Surrogate-model predictions

cubic TiIr₃ (110) on tetragonal Tb₂O₂Te (103)
functional: ML-estimated r2SCAN+rVV10
remark: this method failed a lab check: work of separation
ideal work of separation (W_sep): 2.25 J/m²